Estimates from a network trained on simulations for materials that may not exist (not first-principles results):

With ML-r²SCAN + SOC, we obtain for RbNaHgS2 (I-4m2) a conduction spin splitting coefficient α of 0.1014 eV Å. Calculations on C4H7BF2N2O2 (P2_1/c) with ML-r²SCAN + SOC yield a conduction spin splitting coefficient α of 0.0000 eV Å. With ML-r²SCAN + SOC, we obtain for Al2Te3W3Se5 (P4_2/mnm) a conduction spin splitting coefficient α of 0.0228 eV Å. Calculations on C10H16CaO14 (P2/m) with ML-r²SCAN + SOC yield a conduction spin splitting coefficient α of 0.0000 eV Å.